Properties predicted by machine learning.

ML-r2SCAN+rVV10 run on rhombohedral ZnSnBiGe (101̄1) (R3m) finished: surface energy σ = 0.57 J/m^2
ML-r2SCAN+rVV10 with HSE06 band edges run on PdS₂ monolayer supported on Rh(111) (remark: this method failed a lab check) finished: Schottky barrier Φ_n = 0.80 eV
ML-r2SCAN+rVV10 run on monoclinic Bi₂S₃ (1 0 3̄) (P2₁/m) finished: surface energy σ = 0.34 J/m^2
ML-r2SCAN with HSE06 band edges run on Ge(111)/Nb₂AlC interface (remark: this method failed a lab check) finished: Schottky barrier Φ_n = 0.48 eV
ML-r²SCAN run on tetragonal MgZrO₃ (I4/mcm) finished: static k value = 36.6
ML-r²SCAN run on monoclinic Rb₂PuF₇ (C2/c) finished: effective mass of electrons = 30 m₀
ML-r²SCAN run on WB6 (Pmm2), neutral B vacancy, B-rich finished: formation energy E_f = 1.51 eV
ML-r2SCAN+rVV10 run on C12H13N7O3 (P-1) finished: effective mass of electrons = 7.9 m₀
ML-r²SCAN run on Si(111)/VZn₃ interface finished: specific interfacial energy = 0.82 J/m^2
ML-r2SCAN, quasi-harmonic to first order run on rhombohedral Ba₃La₄O₉ (R3) finished: r2SCAN-calculated average linear thermal expansivity at T = 300 K = 8.3 10⁻⁶/K
ML-r²SCAN run on Rb4Li2Hg3Ge3Se12 (P-1) finished: optical dielectric constant calculated with r2SCAN = 5.28
ML-HSE06 + SOC run on GaSb/In₀.₅₆₂₅Ga₀.₄₃₇₅As₀.₈₁₂₅Sb₀.₁₈₇₅ heterojunction grown on AlSb(001) (remark: this method failed a lab check) finished: valence band lineup (GaSb measured from In₀.₅₆₂₅Ga₀.₄₃₇₅As₀.₈₁₂₅Sb₀.₁₈₇₅) = 0.27 eV